## glassy Zr0.47Ba0.36Ta0.13Al0.04O1.685
ML-r2SCAN meta-GGA results
remark: a learned potential made the glass
static dielectric constant: 17.3

## glassy La0.61Sc0.3Hf0.09O1.545
ML-r2SCAN meta-GGA results
remark: a learned potential made the glass
static dielectric constant: 24.5

## amorphous Hf51Ti25Y24 oxide
ML-r2SCAN meta-GGA results
remark: a learned potential made the glass
static dielectric constant: 21.2

## glassy Zn0.4W0.32In0.17Si0.11O1.835
ML-r2SCAN meta-GGA results
remark: a learned potential made the glass
static dielectric constant: 11.5

## glassy Al0.55Zr0.24Hf0.21O1.725
ML-r2SCAN meta-GGA results
remark: a learned potential made the glass
static dielectric constant: 14.5

## glassy La0.66B0.26Pb0.05Te0.03O1.49
ML-r2SCAN meta-GGA results
remark: a learned potential made the glass
static dielectric constant: 20.9

## amorphous Te52W22Ti14Ta12 oxide
ML-r2SCAN meta-GGA results
remark: a learned potential made the glass
static dielectric constant: 22.3

## amorphous Ni53Hf38Al9 oxynitride with 48% N
ML-r2SCAN meta-GGA results
remark: a learned potential made the glass
static dielectric constant: 19.3

## amorphous Si24Te4Se72
ML-r2SCAN meta-GGA results
remark: a learned potential made the glass
static dielectric constant: 6.52

## amorphous Zn70Nb17Hf13 oxide
ML-r2SCAN meta-GGA results
remark: a learned potential made the glass
static dielectric constant: 17.3

## glassy Si0.51Al0.49OxNy (N/(N+O) = 0.48)
ML-r2SCAN meta-GGA results
remark: a learned potential made the glass
static dielectric constant: 8.2

## glassy Ga0.53Si0.2Zn0.17In0.1O1.515
ML-r2SCAN meta-GGA results
remark: a learned potential made the glass
static dielectric constant: 10.2

## glassy Ge35Se25Te40
ML-r2SCAN meta-GGA results
remark: a learned potential made the glass
static dielectric constant: 18.4

## amorphous SiO2-Sc2O3-SrO (molar ratio 77.5:12.4:10.1)
ML-r2SCAN meta-GGA results
remark: a learned potential made the glass
static dielectric constant: 6.88

## glassy La0.65Sr0.35OxNy (N/(N+O) = 0.16)
ML-r2SCAN meta-GGA results
remark: a learned potential made the glass
static dielectric constant: 22.3

## glassy Ti0.69Nb0.21Ta0.1O2.155
ML-r2SCAN meta-GGA results
remark: a learned potential made the glass
static dielectric constant: 28.9

## glassy Zr0.93Sc0.07O1.965
ML-r2SCAN meta-GGA results
remark: a learned potential made the glass
static dielectric constant: 24.0

## amorphous Au59Si41 oxide
ML-r2SCAN meta-GGA results
remark: a learned potential made the glass
static dielectric constant: 9.0

## glassy Zr0.53Hf0.4Ge0.07O2
ML-r2SCAN meta-GGA results
remark: a learned potential made the glass
static dielectric constant: 20.8

## amorphous Si71Al16Sr13 oxide
ML-r2SCAN meta-GGA results
remark: a learned potential made the glass
static dielectric constant: 5.60

## glassy Ge46S28Se26
ML-r2SCAN meta-GGA results
remark: a learned potential made the glass
static dielectric constant: 16.8

## amorphous Al73Hf27 oxynitride with 14% N
ML-r2SCAN meta-GGA results
remark: a learned potential made the glass
static dielectric constant: 12.0

## amorphous Ti83Zn17 oxide
ML-r2SCAN meta-GGA results
remark: a learned potential made the glass
static dielectric constant: 29.7

## amorphous Sn58Si35Ge7 oxide
ML-r2SCAN meta-GGA results
remark: a learned potential made the glass
static dielectric constant: 9.6

## glassy As12Sb37Se49Te2
ML-r2SCAN meta-GGA results
remark: a learned potential made the glass
static dielectric constant: 27.3

## glassy Hf0.69Zr0.18Al0.12Si0.01OxNy (N/(N+O) = 0.1)
ML-r2SCAN meta-GGA results
remark: a learned potential made the glass
static dielectric constant: 19.9

## glassy As19Sb55Te26
ML-r2SCAN meta-GGA results
remark: a learned potential made the glass
static dielectric constant: 41.8

## glassy Si0.87Al0.07Ba0.06OxNy (N/(N+O) = 0.33)
ML-r2SCAN meta-GGA results
remark: a learned potential made the glass
static dielectric constant: 6.34

## glassy S4Sb17Si61Y18
ML-r2SCAN meta-GGA results
remark: a learned potential made the glass
static dielectric constant: 18.8

## amorphous Ge47Si40Te13
ML-r2SCAN meta-GGA results
remark: a learned potential made the glass
static dielectric constant: 19.0

## amorphous Ti77Bi11S7W5 oxide
ML-r2SCAN meta-GGA results
remark: a learned potential made the glass
static dielectric constant: 28.0

## glassy As33Si20Te47
ML-r2SCAN meta-GGA results
remark: a learned potential made the glass
static dielectric constant: 14.8